Predictions of a model fitted to DFT for known or invented materials (not calculations).

We ran ML-HSE06 on an As self-interstitial in Al2Ga15Sb11AsP5 (C2) (remark: further charges may be stable) and found that its (+/0) donor level above the valence band is 0.3 eV. We ran ML-HSE06 on an interstitial Li atom in cesium nickel sulfide (Cs2Ni3S4) (P6_3/mmc) (remark: further charges may be stable) and found that its (+/0) donor level above the valence band is 1.7 eV. When Sn on In's site in Y2InO4Br (Cmcm) is calculated with ML-HSE06 (remark: further charges may be stable), the (+/0) donor level above the valence band is 3.9 eV. We ran ML-r2SCAN with HSE06 band edges on Cl on O's site in Sr2GeO4 (Fddd) (remark: further charges may be stable) and found that its (+/0) donor level above the valence band is 4.0 eV.